Learned estimates of DFT results for known or invented materials (not simulated directly):

* LiAuF4 in C2/c, interstitial Cu: ML-r2SCAN with HSE06 band edges (remark: further charges may be stable) charge-state transition level (-1/0) referenced to the VBM 3.90 eV
* Sn$_2$ZrSe$_4$ (tin zirconium selenide) in #55: ML-r2SCAN (remark: without LO-TO splitting) highest phonon wavenumber at q = 0 (without LO–TO splitting) 227 cm^-1
* Ba$_2$ZrSbO$_6$ in #2: ML-r2SCAN+U m$_h$ 1.73 mₑ
* CdCa3OsO6 in R-3c, Ca and Cd on each other's sites, charge: 0: ML-r2SCAN formation energy of a close antisite pair 0.74 eV
* hexagonal MoC(11$\bar{2}$0) on tetragonal Ga$_2$AsP(100) [zincblende (110)], fit 4: ML-r2SCAN+rVV10 with HSE06 band edges (remark: this method failed a lab check) Schottky barrier height for electrons 0.93 eV
* SbV/Al$_2$O$_3$ gate stack: ML-r2SCAN (remark: a learned potential made the glass; this method failed a lab check) Φ$_m$,eff 4.58 eV
* intermetallic MgScCo$_5$ in #227: ML-r2SCAN shear elastic modulus 42.6 GPa
* SbSe$_9$ glass: ML-r2SCAN (remark: a learned potential made the glass) ε(0) 11.3
* ZnSiP2 in I-42d, interstitial P, in the growth that favours it most: ML-r2SCAN with HSE06 band edges (remark: further charges may be stable) defect formation energy with E$_F$ halfway between the VBM and CBM 3.51 eV
* Mg–Hf–O glass (23.5 at.% Mg, 17.7 at.% Hf and 58.8 at.% O): ML-r2SCAN (remark: a learned potential made the glass) ε(0) 15.0
* Zn3InGaO6 in R3m, Fe on Zn's site, in the growth that favours it most: ML-r2SCAN with HSE06 band edges (remark: further charges may be stable) defect formation energy with E$_F$ halfway between the VBM and CBM -0.65 eV
* amorphous Ge27Ga12S61: an ML model of a learned potential volumetric mass density 3.11 g/cc